These calculated values have been blurred a little, so none is exact

approximate r2SCAN run on MgO in Fm-3m, Cl migration by the vacancy mechanism, rock-salt, on O's site, paired with a vacancy of O, charge +3 finished: 3D migration barrier = 1.92 eV